Rough figures, taken from calculations and perturbed at random

[approximate HSE06] wurtzite GaN, Cd atom occupying a Ga site paired with interstitial Be: equilibrium binding energy at the valence band's top = 0.8 eV
[approximate HSE06] 4H-SiC, nearest-neighbor pair of an O_i interstitial and an O interstitial (remark: O_i–O_i(+2) can rearrange into a lower defect): pair binding energy at total charge +2 = 1.43 eV
[approximate HSE06] polar orthorhombic HfO2, N on the O sublattice paired with a single Sr atom replacing Hf at nearest-neighbour distance: binding energy with pair and constituents neutral = 3.11 eV